Au(110)/Ba2NF(10-14) contact; ML-r2SCAN+rVV10 with HSE06 band edges (remark: this method failed a lab check); hole barrier 0.79 eV
Ti(10-11)/FeP2(010) contact, fit 2; ML-r2SCAN+rVV10 with HSE06 band edges (remark: this method failed a lab check); hole barrier 1.25 eV